Output of a DFT surrogate (not first-principles results).

[ML-DFT-r2SCAN] monoclinic Ba2UO5 (space group P21/c): predicted direct band gap = 2.35 eV
[ML-DFT-HSE06] tetragonal BeSc2Se4 (space group I-42m): predicted direct band gap = 2.31 eV
[ML-DFT-r2SCAN] monoclinic Tl2Cu2HfS4 (space group C2/m): predicted direct band gap = 0.69 eV
[ML-DFT-r2SCAN] Sc2NbO5 (space group C2/m): predicted direct band gap = 0.58 eV
[ML-DFT-HSE06] monoclinic AcAg3O6 (space group C2/m): predicted direct band gap = 2.33 eV
[ML-r2SCAN+rVV10] Fr6Zr2SeSO8 (space group C2/m): predicted direct band gap = 2.97 eV
[ML-r2SCAN+rVV10] cubic La2Cd12Te10Se3S2 (space group P-43m): predicted direct band gap = 1.16 eV
[ML-DFT-HSE06] monoclinic O9H3As3 (space group C2/c): predicted direct band gap = 4.99 eV
[ML-r2SCAN+U] monoclinic Ta2MoO7 (space group C2/c): predicted direct band gap = 1.10 eV
[ML-DFT-r2SCAN] triclinic AgSe (space group P-1): predicted direct band gap = 0.63 eV
[ML-DFT-r2SCAN] tetragonal NaSmF4 (space group I41/amd) (remark: 4f levels left out): predicted direct band gap = 7.98 eV
[ML-DFT-HSE06] triclinic Fr10Cs5Am3S12 (space group P1): predicted direct band gap = 1.42 eV
[ML-DFT (LDA)] tetragonal GaGeTaO6 (space group P42nm): predicted direct band gap = 2.28 eV
[ML-DFT-r2SCAN] tetragonal Cs2ReClF5 (space group I4mm): predicted direct band gap = 2.55 eV
[ML-r2SCAN+U] monoclinic CsCuFeF6 (space group C2/c): predicted direct band gap = 2.27 eV
[ML-DFT-HSE06] cubic Rb2BiPaO6 (space group Fm-3m): predicted direct band gap = 3.05 eV
[ML-DFT-HSE06] rhombohedral Li4OsH6 (space group R-3c): predicted direct band gap = 4.05 eV
[ML-r2SCAN+U] rhombohedral KCr3(SO4)2(OH)6 (space group R-3m): predicted direct band gap = 3.13 eV
[ML-DFT-HSE06] monoclinic LiSc(CO3)2 (space group C2/c): predicted direct band gap = 5.93 eV
[ML-r2SCAN+rVV10] orthorhombic Na2P3 (space group Fmmm): predicted direct band gap = 0.86 eV
[ML-DFT-r2SCAN] monoclinic KRaLaCeN2O2 (space group P21/c): predicted direct band gap = 1.35 eV
[ML-DFT-HSE06] monoclinic NaGdFeTeO6 (space group P21): predicted direct band gap = 2.35 eV
[ML-SCAN] tetragonal Li3Mg2Be2NbS8 (space group P-4): predicted direct band gap = 2.19 eV
[ML-r2SCAN+rVV10] Li3LaAc2Te6 (space group C2/m): predicted direct band gap = 1.89 eV